a-Te66Ge22Si12
functional: ML-hybrid DFT (HSE06)
remark: a learned potential made the glass
estimated band gap (tail states excluded): 1.36 eV

NaNbTeO6 (Ima2)
functional: ML-DFT (r2SCAN)
hole effective mass m_h*: 2.93 mₑ

AlO9Sm3W (#173)
functional: ML-DFT (r2SCAN)
high-frequency relative permittivity: 4.22

ordered Cd0.5Zn0.5Se (#115)
functional: ML-DFT (r2SCAN)
K_0: 58 GPa

Cs2Fr2HfTe4 (#21)
functional: ML-r2SCAN+rVV10
hole effective mass m_h*: 1.27 mₑ

C13H10CdFNO5 (#2), (110) face, from the bulk band edges
functional: ML-r2SCAN+rVV10
ionization energy: 6.39 eV

BLiO3Zn (#2)
functional: ML-PBE0
static ε_r: 6.34

FInO3Te (#14)
functional: ML-r2SCAN and r2SCAN+rVV10
static ε_r: 11.4

Al12Nb (#176), (0001) face
functional: an ML model of the study of adsorption in HSE06 (starting from r2SCAN's structures)
HSE06 adsorption energy of N: -1.35 eV

Re(0001) on Ni2B(101)
functional: ML-r2SCAN+rVV10
remark: this method failed a lab check
interfacial cleavage energy: 4.94 J/m2

amorphous Ga66Al34 oxide
functional: ML-DFT (r2SCAN)
remark: a learned potential made the glass
static relative permittivity: 10.4

rhombohedral Sb2Te2Se(0001)/tetragonal NbP(001) junction, coincidence cell 3
functional: ML-r2SCAN+rVV10
remark: this method failed a lab check
work of separation (WoS): 2.19 J/m2

TaSe4 (C2/c), (11-1) surface, from the bulk band edges
functional: ML-hybrid DFT (HSE06)
ionization energy: 4.93 eV

K2NaO6Ta2 (#12)
functional: ML-DFT (r2SCAN)
ΔH_f: -2.64 eV per atom

a-Mo51B27Ge17W5
functional: ML-DFT (r2SCAN)
remark: a learned potential made the glass
E_form: 0.02 eV per atom

β-Al1.5Ga0.5O3/β-Al0.75In0.5Ga0.75O3 on β-Al0.25In0.25Ga1.5O3(001)
functional: an ML model of a dielectric-dependent hybrid + spin-orbit coupling
remark: this method failed a lab check
E_v(β-Al1.5Ga0.5O3) - E_v(β-Al0.75In0.5Ga0.75O3): -0.36 eV

PtTi2Ga4 (I4/mmm), neutral Pt vacancy, Pt-rich
functional: ML-DFT (r2SCAN)
ΔE_f: 2.31 eV

Mo3O12Sc2 (#113), (101) face
functional: an ML model of the study of adsorption in HSE06 (starting from r2SCAN's structures)
HSE06 adsorption energy of N: 2.80 eV

Hf2Pd on AlN(0001)
functional: ML-DFT (r2SCAN)
interfacial energy per unit area (γ_int): 1.66 J/m2

CaMg6Ta4Zn8Ni18 (P1), (010) surface
functional: ML-DFT (r2SCAN)
surface energy: 1.50 J/m2

Co2O6SmY (#38)
functional: ML-r2SCAN+U
hole effective mass m_h*: 4.8 mₑ

C12H12N2O4 (#9)
functional: ML-hybrid DFT (HSE06)
high-frequency relative permittivity: 2.86

AlSb/GaAs0.3125Sb0.6875 on GaSb(001)
functional: ML-HSE06 + spin-orbit coupling
remark: this method failed a lab check
E_v(AlSb) - E_v(GaAs0.3125Sb0.6875): -0.40 eV

PdSSe (#12)
functional: ML-DFT (r2SCAN)
estimated VBM–CBM gap: 0.00 eV